Machine-learning estimates, not calculations

crystal, functional, remark, result
TiAl3(112) deposited on fcc Co(100), estimated r2SCAN+rVV10, -, separation work 4.04 J m⁻²
Ti5Si3(10-11) deposited on HfMo2(110), estimated r2SCAN+rVV10, -, separation work 4.59 J m⁻²
Im-3m Ta(110) on Pm-3m Fe4N(111), estimated r2SCAN+rVV10, -, separation work 4.82 J m⁻²
CuSe2(010) deposited on ScNbO4(010), estimated r2SCAN+rVV10, this method failed a lab check: work of separation, separation work 0.44 J m⁻²
YSi(001) deposited on δ-NbN(100), estimated r2SCAN+rVV10, -, separation work 1.6 J m⁻²
AlB2-type YSi2(10-11) deposited on Sc2C(01-11), estimated r2SCAN+rVV10, -, separation work 2.14 J m⁻²
ZnSe(110) deposited on NaLuS2(0001), estimated r2SCAN+rVV10, -, separation work 0.24 J m⁻²
Mg2Sn(110) deposited on YPtSb(110), estimated r2SCAN+rVV10, -, separation work 1.81 J m⁻²
Sn(100) coating on IrO2(101) (rutile type), estimated r2SCAN+rVV10, "this method has passed no lab check, and failed one on pairs that react", ideal work of separation (W_sep) 2.09 J m⁻²
MnAl(001) deposited on Pt(111), estimated r2SCAN+rVV10, -, separation work 5.14 J m⁻²
MoC(10-10) deposited on Zr2Ni(101), estimated r2SCAN+rVV10, -, separation work 4.69 J m⁻²
Cs(110) deposited on Rb2PtC2(11-20), estimated r2SCAN+rVV10, this method failed a lab check: work of separation, separation work 0.35 J m⁻²
P3121 GeO2(10-10) on Pmc21 AlGaN2(100) [wurtzite (11-20)], estimated r2SCAN+rVV10, -, separation work 3.43 J m⁻²
BaZnF4(010) deposited on LaInO3(001), estimated r2SCAN+rVV10, -, separation work 1.07 J m⁻²
Ni3Sn4(100) deposited on MoP(10-10), estimated r2SCAN+rVV10, -, separation work 2.59 J m⁻²
I4/mcm Ta2B(101) on Fm-3m LaTe(100), estimated r2SCAN+rVV10, -, separation work 2.07 J m⁻²